a-SiO2-La2O3 (molar ratio 88.3:11.7) by ML-DFT (r2SCAN) (remark: a learned potential made the glass) -> formation energy per atom (ΔE_f) -3.09 eV/atom
a-Ta0.48Si0.35Y0.15Sc0.02O1.65N0.34 by ML-DFT (r2SCAN) (remark: a learned potential made the glass) -> formation energy per atom (ΔE_f) -2.71 eV/atom
amorphous Si54Ta46 oxide by ML-DFT (r2SCAN) (remark: a learned potential made the glass) -> formation energy per atom (ΔE_f) -2.92 eV/atom
a-Te91Ga9 by ML-r²SCAN+D3 (remark: a learned potential made the glass) -> formation energy per atom (ΔE_f) 0.03 eV/atom
a-SiO2-SrO-MgO (molar ratio 83:12:5) by ML-DFT (r2SCAN) (remark: a learned potential made the glass) -> formation energy per atom (ΔE_f) -2.97 eV/atom
amorphous Si87Np13 oxide by ML-DFT (r2SCAN) (remark: a learned potential made the glass) -> formation energy per atom (ΔE_f) -2.86 eV/atom
a-SiO2–MgO–Al2O3–Sc2O3 (46.1 mol% SiO2, 41.6 mol% MgO, 6.2 mol% Al2O3, 6.2 mol% Sc2O3) by ML-DFT (r2SCAN) (remark: a learned potential made the glass) -> formation energy per atom (ΔE_f) -3.03 eV/atom
amorphous Te13Ga16S71 by ML-r²SCAN+D3 (remark: a learned potential made the glass) -> formation energy per atom (ΔE_f) -0.20 eV/atom
a-SiO2–SrO–Al2O3 (66.7 mol% SiO2, 22.2 mol% SrO, 11.1 mol% Al2O3) by ML-DFT (r2SCAN) (remark: a learned potential made the glass) -> formation energy per atom (ΔE_f) -3.07 eV/atom
amorphous As37Si37S26 by ML-r²SCAN+D3 (remark: a learned potential made the glass) -> formation energy per atom (ΔE_f) -0.20 eV/atom
a-O69Sb31 by ML-r²SCAN+D3 (remark: a learned potential made the glass) -> formation energy per atom (ΔE_f) -1.66 eV/atom
amorphous Y44Si37Al19 oxynitride with 25% N by ML-DFT (r2SCAN) (remark: a learned potential made the glass) -> formation energy per atom (ΔE_f) -2.85 eV/atom
a-Si0.57Ta0.27Y0.16O1.27N0.52 by ML-DFT (r2SCAN) (remark: a learned potential made the glass) -> formation energy per atom (ΔE_f) -2.44 eV/atom
a-Se73Ge19Sb8 by ML-r²SCAN+D3 (remark: a learned potential made the glass) -> formation energy per atom (ΔE_f) -0.13 eV/atom
a-Ta2O5–SiO2–SrO–Y2O3 (41 mol% Ta2O5, 47.5 mol% SiO2, 8.6 mol% SrO, 2.9 mol% Y2O3) by ML-DFT (r2SCAN) (remark: a learned potential made the glass) -> formation energy per atom (ΔE_f) -3.00 eV/atom
a-Si0.8Mg0.2O1.02N0.52 by ML-DFT (r2SCAN) (remark: a learned potential made the glass) -> formation energy per atom (ΔE_f) -2.20 eV/atom
a-Si0.96Sr0.04O1.55N0.27 by ML-DFT (r2SCAN) (remark: a learned potential made the glass) -> formation energy per atom (ΔE_f) -2.58 eV/atom
a-Sb46Se41Ge13 by ML-r²SCAN+D3 (remark: a learned potential made the glass) -> formation energy per atom (ΔE_f) -0.08 eV/atom
a-SiO2-Sc2O3 (molar ratio 87:13) by ML-DFT (r2SCAN) (remark: a learned potential made the glass) -> formation energy per atom (ΔE_f) -3.06 eV/atom
a-Te50Ge25Sb20Si5 by ML-r²SCAN+D3 (remark: a learned potential made the glass) -> formation energy per atom (ΔE_f) 0.06 eV/atom
a-Se49As38Sb13 by ML-r²SCAN+D3 (remark: a learned potential made the glass) -> formation energy per atom (ΔE_f) -0.04 eV/atom
a-Si0.44Mg0.34La0.22O0.79N0.51 by ML-DFT (r2SCAN) (remark: a learned potential made the glass) -> formation energy per atom (ΔE_f) -2.35 eV/atom
a-Se56Ge32Te12 by ML-r²SCAN+D3 (remark: a learned potential made the glass) -> formation energy per atom (ΔE_f) -0.13 eV/atom
amorphous Si76Sr24 oxide by ML-DFT (r2SCAN) (remark: a learned potential made the glass) -> formation energy per atom (ΔE_f) -3.02 eV/atom
amorphous Ge22Sb21Te57 by ML-r²SCAN+D3 (remark: a learned potential made the glass) -> formation energy per atom (ΔE_f) 0.02 eV/atom
a-Se35Te31Ge28As6 by ML-r²SCAN+D3 (remark: a learned potential made the glass) -> formation energy per atom (ΔE_f) -0.05 eV/atom
a-Si0.65Y0.26Ta0.09O1.59N0.22 by ML-DFT (r2SCAN) (remark: a learned potential made the glass) -> formation energy per atom (ΔE_f) -2.89 eV/atom
a-Te83S17 by ML-r²SCAN+D3 (remark: a learned potential made the glass) -> formation energy per atom (ΔE_f) 0.10 eV/atom
a-MgO–Al2O3–Ta2O5 (74.2 mol% MgO, 14.5 mol% Al2O3, 11.3 mol% Ta2O5) by ML-DFT (r2SCAN) (remark: a learned potential made the glass) -> formation energy per atom (ΔE_f) -2.95 eV/atom
a-Te57As43 by ML-r²SCAN+D3 (remark: a learned potential made the glass) -> formation energy per atom (ΔE_f) 0.12 eV/atom
amorphous As20Si8Ni11Te61 by ML-r²SCAN+D3 (remark: a learned potential made the glass) -> formation energy per atom (ΔE_f) -0.02 eV/atom
a-Si0.59La0.37Y0.04O1.37N0.28 by ML-DFT (r2SCAN) (remark: a learned potential made the glass) -> formation energy per atom (ΔE_f) -2.94 eV/atom